Estimated by a model fitted to DFT

fcc Cu(100)/orthorhombic K<sub>2</sub>SO<sub>4</sub>(001) was studied in ML-predicted r2SCAN+rVV10 (remark: this method failed a lab check: work of separation), where its work of separation equals 0.34 J/m^2.